Machine-learning estimates, not calculations

We ran ML-predicted HSE06 hybrid DFT on a Co interstitial defect complexed with a H interstitial defect in bixbyite In2O3 and found that its binding energy (positive if they attract) (Co_i(+1) + H_i(+1) → Co_i–H_i(+2)) is -0.18 eV.
We ran estimated r2SCAN meta-GGA on vacancy-assisted diffusion of substitutional Lu on Si sites in 4H-SiC (No. 186) (charge state -2) and found that its migration barrier is 3.54 eV.
When P incorporated on the N sublattice complexed with a Ni interstitial defect in wurtzite GaN (No. 186) is calculated with ML-estimated HSE06 hybrid DFT (remark: shallow levels aren't counted), the transition level below conduction band (+2/+1) is 2.28 eV.
We ran surrogate HSE06 hybrid DFT on B on Mo's site next to Si on S's site in 2H-MoS2 (P63/mmc) and found that its binding energy (positive if they attract) (B_Mo(-1) + Si_S(0) → B_Mo–Si_S(-1)) is 1.25 eV.